monoclinic SbB3O6 in C2; ML-HSE06; E_f -2.20 eV per atom